These calculated values have been blurred a little, so none is exact

| Crystal | Symmetry | System | Functional | Remark | Result |
|---|---|---|---|---|---|
| 4H-SiC | P63mc | Al at a Si site next to an extra, interstitial O atom | approximate HSE06 | - | equilibrium binding energy at the conduction band's bottom -0.36 eV |
| monoclinic HfO2 | P21/c | Ca_Hf-H_i complex | approximate HSE06 | the host may rearrange around Ca_Hf–H_i(+1); the host may rearrange around Ca_Hf(0) | reaction energy gain for Ca_Hf(0) + H_i(+1) → Ca_Hf–H_i(+1) 0.35 eV |